Crystal & Space group & Method & Enthalpy of formation [eV/atom] \\
\hline
RaMn3V2O8(OH)2 & No. 166 & ML-r2SCAN+U & -2.3 \\
NaMgZn3B7P3 & No. 47 & ML-DFT-r2SCAN & -0.2 \\